At the ML-DFT-r2SCAN level, LuSeO3F (space group P2_1/m) shows a static dielectric constant of 7.4. At the ML-DFT-r2SCAN level, AlCdPSe (space group R3m) shows a static dielectric constant of 9.7. According to ML-r²SCAN+rVV10 and PBEsol+U, AlGeSiTe (space group P-3m1) has a static dielectric constant of 11.4. According to ML-r²SCANh, Cd2SnGeAs4 (space group I-4) has a static dielectric constant of 16.1. According to ML-DFT-r2SCAN, AlAgTeSe (space group P2_13) has a static dielectric constant of 9.8. At the ML-r²SCAN and r²SCAN+rVV10 level, LiB2C2H11 (space group P2_1/c) shows a static dielectric constant of 4.10. According to ML-DFT-r2SCAN, MgSrSF2 (space group P4mm) has a static dielectric constant of 8.9. According to ML-DFT-r2SCAN, RhBO3 (space group R-3c) has a static dielectric constant of 8.8. At the ML-r²SCAN+U and HSE06 level, Ni3Ga2K3F15 (space group I-4m2) shows a static dielectric constant of 6.34. According to ML-r²SCAN, with HSE06's ε∞, CoSrAs2O7 (space group P2_1/c) has a static dielectric constant of 7.8. At the ML-DFT-r2SCAN level, Ag3RbS2 (space group C2/m) shows a static dielectric constant of 14.1. At the ML-r²SCAN+U and PBEsol+U level, TiTeO4 (space group P2/m) shows a static dielectric constant of 77. According to ML-DFT-r2SCAN, Mo2TaTe5I (space group Pmmn) has a static dielectric constant of 15.2. According to ML-DFT-r2SCAN, Ru3ZrO8 (space group C222) has a static dielectric constant of 21.4. According to ML-r²SCAN and r²SCAN+rVV10, Ga3AsSSe2 (space group Cm) has a static dielectric constant of 10.8. At the ML-DFT-HSE06 level, LuGdRb2O4 (space group P2/m) shows a static dielectric constant of 16.5. According to ML-r²SCAN+U and HSE06, VTa4Li4Ge3O20 (space group Pnma) has a static dielectric constant of 22.7. According to ML-r²SCAN and r²SCAN+rVV10, Li3TaS4 (space group P-43m) has a static dielectric constant of 4.05. At the ML-DFT-r2SCAN level, AuCsF4 (space group I4/mcm) shows a static dielectric constant of 4.57. At the ML-DFT-r2SCAN level, Cd2Sc2O5 (space group C2/c) shows a static dielectric constant of 16.2. According to ML-r²SCAN and r²SCAN+rVV10, PbCsI3 (space group Pnma) has a static dielectric constant of 12.8. According to ML-DFT-r2SCAN, BeInAlSiP4 (space group I-4) has a static dielectric constant of 10.8. At the ML-DFT-r2SCAN level, TiAs2O7 (space group I-4m2) shows a static dielectric constant of 16.5. According to ML-DFT-r2SCAN, Ga2SrO4 (space group P2_1) has a static dielectric constant of 9.7. According to ML-r²SCAN+U and HSE06, MnCoP2O7 (space group P1) has a static dielectric constant of 9.5. According to ML-DFT-r2SCAN, UCdBa2O6 (space group P2_1/c) has a static dielectric constant of 17.4. At the ML-DFT-r2SCAN level, Ba2Ac2O5 (space group Pnma) shows a static dielectric constant of 20.9. At the ML-DFT-r2SCAN level, (H3O)I (space group R3m) shows a static dielectric constant of 6.26. At the ML-DFT-r2SCAN level, Gd3K4Si3O12Br (space group P-43n) shows a static dielectric constant of 9.9. At the ML-DFT-r2SCAN level, Sn12Ti3PdO32 (space group Fmmm) shows a static dielectric constant of 17.7. According to ML-r²SCAN and r²SCAN+rVV10, Cs2Hg3I8·H2O (space group Cm) has a static dielectric constant of 9.3. At the ML-r²SCAN and HSE06 level, SrH2 (space group Pnma) shows a static dielectric constant of 9.6.